* K2SiSb2 in Ibam, (110) surface plane: ML-DFT (r2SCAN) E_surf 0.2 J/m2
* YBa5O6 in C2/m, (11-1) surface plane: ML-DFT (r2SCAN) E_surf 0.4 J/m2
* Cs4O3 in I41/amd, (101) surface plane: ML-DFT (r2SCAN) E_surf 0.1 J/m2
* Ag2Ni3GaInCs2Te8 in P-1, (201) surface plane: ML-DFT (r2SCAN) E_surf 0.2 J/m2